Properties predicted by machine learning

EuLaS6SrTa(0 1 0) surface in P-1, No. 2 by ML-r2SCAN meta-GGA -> VBM depth below vacuum 3.88 eV
B2Cd2GaInS8(1 0 0) surface in I-4, No. 82 by ML-r2SCAN+rVV10 -> VBM depth below vacuum 6.38 eV